ML-HSE06 predicts that Si$_{18.3}$Ta$_{12.1}$Al$_{4.2}$O$_{49.7}$N$_{15.7}$ glass (remark: a learned potential made the glass) has an estimated band gap E$_g$ including band-tail states of 3.57 eV.
ML-r2SCAN+rVV10 gives Cu(111) on Ni2Si(210) (Co2Si structure) (remark: this method failed a lab check) a W$_{sep}$ of 3.44 J m-2.
ML-HSE06 gives Na2AuTl3 [Cm] an estimated band gap E$_g$ of 0.00 eV.
ML-r²SCAN predicts that the (10$\bar{1}$2) facet of hexagonal Rb-Pt-In compound Rb$_3$PtIn [P$\bar{6}$m2] has a surface formation energy of 0.13 J m-2.
an ML model of the study of adsorption in HSE06 (starting from r2SCAN+rVV10's structures) gives the (2 1 1) facet of tetragonal hafnium nickel phosphide (HfNi$_4$P$_2$) [P4$_2$/mnm] an E$_{ads}$(H) from HSE06 of -0.84 eV.
ML-r2SCAN+rVV10 predicts that monoclinic Sn(H$_2$PO$_4$)(PO$_4$)·2H$_2$O [P2$_1$] (remark: without LO-TO splitting) has a top zone-centre optical mode of 3531 1/cm.
ML-r2SCAN with HSE06 band edges predicts that interstitial H in MgSiAsP [Cc] (in the growth that favours it most) (remark: further charges may be stable) has a midgap formation energy of 1.47 eV.
ML-HSE06 gives the (211) surface of ZnSiAs2 [I-42d] (from the bulk band edges) an IP of 5.34 eV.